{"formula": "monoclinic Mg2In3Sb2", "sg": "No. 12", "xc": "ML-r2SCAN+rVV10", "formation energy from the elements [eV per atom]": -0.15}
{"formula": "Sc2NbSnN", "sg": "Cmcm", "xc": "ML-r2SCAN meta-GGA", "formation energy from the elements [eV per atom]": -1.07}
{"formula": "LaCe4CoNi2O13", "sg": "P2", "xc": "ML-r2SCAN meta-GGA", "formation energy from the elements [eV per atom]": -2.91}
{"formula": "orthorhombic Mg2MnPt3", "sg": "No. 65", "xc": "ML-r2SCAN+rVV10", "formation energy from the elements [eV per atom]": -0.84}